# Approximate values from a learned model for possibly hypothetical materials

Within ML-r2SCAN+rVV10 with HSE06 band edges, a F-43m ZrCoBi (110)/I4/mmm SnF4 (001) junction is found to have a valence offset (film less substrate) of 5.03 eV.
Within ML-GGA-PBEsol, Ba2 Bi1 O4 (#55) is found to have a shear modulus of 36.3 GPa.
Within ML-HSE, amorphous Y57As43 oxynitride with 30% N (remark: a learned potential made the glass) is found to have an estimated gap with tail states of 3.73 eV.
Within ML-r²SCAN, the O4 Ti1 V1 (110) surface (#4) is found to have a surface energy of 0.75 J/m².
the interface of ZnSTe (Te fraction 0.6875) with In0.0625Ga0.9375As0.6875Sb0.3125 on a (110) GaAs substrate was studied in ML-HSE06 with spin–orbit coupling (remark: this method failed a lab check), where its hole barrier from the first layer into the second equals -0.61 eV.
Within ML-r²SCAN, Co2 La1 Y1 (#194) is found to have an estimated band gap of 0.00 eV.
Within ML-HSE06 with spin–orbit coupling, Al0.9375Ga0.0625As0.1875P0.8125/Al0.1875Ga0.8125P on GaAs0.3125P0.6875(001) (remark: this method failed a lab check) is found to have a hole barrier from the first layer into the second of -0.37 eV.
The (101) surface of LaHfGe (Pnma) was studied in ML-r²SCAN, where its surface energy equals 1.04 J/m².
Mg substituting for Si (Mg(Si)) in Ba1 N10 Si7 (#7) was studied in ML-r2SCAN with HSE06 band edges (remark: further charges may be stable), where its transition level above valence band (0/-1) equals 1.17 eV.
Within ML-r²SCAN, a dilute O impurity in La (#194) is found to have a heat of solution from its element of -3.96 eV.
C2 O6 Tl1 Y1 (#15) was studied in ML-r²SCAN, where its estimated band gap equals 4.79 eV.
Within ML-r²SCAN, B2 Pd3 (#31) is found to have an estimated band gap of 0.00 eV.